Rough figures, taken from calculations and perturbed at random.

Method: approximate HSE; property: conduction band offset (Si0.5Ge0.5 less Si); structure: the interface of Si0.5Ge0.5 on Si(111) (remark: the alloy is an ordered stand-in); value: about 0.1 eV.
At the approximate HSE level, the conduction band offset (InAs less GaSb) for the interface of InAs on GaSb(001) is about -0.9 eV.
The approximate HSE result for the conduction band offset (Al0.25Ga0.75As less GaAs) of the interface of Al0.25Ga0.75As on GaAs(001) is 0.32 eV.
For the conduction band offset (GaAs less Ge) for the interface between the GaAs film and the Ge(001) substrate, the approximate r²SCAN value is -0.17 eV.
The approximate r²SCAN functional places the conduction band offset (GaP less Si) for the interface of GaP on Si(001) at about 0.4 eV.
Property: conduction band offset (Si0.5Ge0.5 less Si); system: the interface between the Si0.5Ge0.5 film and the Si(111) substrate (remark: the alloy is an ordered stand-in); approximate HSE value: about -0.01 eV.
For the conduction band offset (Ge less Si) of the Ge-on-Si(111) heterointerface, approximate r²SCAN yields 0.3 eV.
The predicted conduction band offset (Si0.75Ge0.25 less Si) for the interface of Si0.75Ge0.25 on Si(110) (remark: the alloy is an ordered stand-in), using approximate r²SCAN, is about -0.15 eV.
Q: What is the approximate r²SCAN conduction band offset (Al0.5Ga0.5As less GaAs) for the Al0.5Ga0.5As/GaAs(001) interface? A: 0.3 eV.
In approximate HSE, the conduction band offset (Si0.5Ge0.5 less Ge) associated with the interface between the Si0.5Ge0.5 film and the Ge(001) substrate (remark: the alloy is an ordered stand-in) is -0.3 eV.
For the Ge-on-Si(111) heterointerface, we find the approximate r²SCAN conduction band offset (Ge less Si) to be about 0.22 eV.
For the conduction band offset (In0.5Al0.5As less In0.5Ga0.5As) for the In0.5Al0.5As/In0.5Ga0.5As(001) interface, the approximate r²SCAN value is 0.63 eV.
[approximate HSE] The conduction band offset (Ge less Si) for the interface of Ge on Si(001) is about 0.23 eV.
Note on the In0.5Al0.5P/In0.5Ga0.5P(001) interface: conduction band offset (In0.5Al0.5P less In0.5Ga0.5P) with approximate r²SCAN is about 0.5 eV.
Estimated conduction band offset (Ge less Si) for the Ge-on-Si(111) heterointerface (approximate HSE): 0.19 eV.
